Estimates, from a fitted model

# ML-estimated room-temperature thermal conductivity [W/(cm K)]; ML-estimated thermal expansion coefficient [ppm/°C]
RuBi3, 0.0338 13
Ag5RbTe3, 0.00193 28
AgBe2Na2Rb2As3, 0.0151 24
Ca0.84Sr0.16F2, 0.0444 20
Sr0.29Zn0.71F2 (No. 225), 0.0229 13
AlCl4InSe, 0.0078 24
MnP3, 0.101 11
Fe4La3Sb3S6O9, 0.0203 11
BiAgSb2Te5, 0.0064 19
Mg3SrAs3, 0.0366 13
Er4S5Cl2, 0.0151 12
TiCuO3, 0.0408 7.8
Tb2Ni12As7 (P63/m), 0.0479 13
Pd17S15, 0.075 9
In2Ge3S6, 0.0118 13
Sr2GePtO6, 0.0334 10
ZnGdInTe4, 0.0089 12
GeCl1.5Br0.5, 0.0098 30
Mg0.3Cd0.7F2, 0.0336 14
KGdTe2O8, 0.0278 12
Nb0.7Ta0.3Si2, 0.214 9
Ta2Sm2O7I2, 0.0168 11
In3Ba7BS9F8, 0.0110 17
ZnSiSb2, 0.128 6.6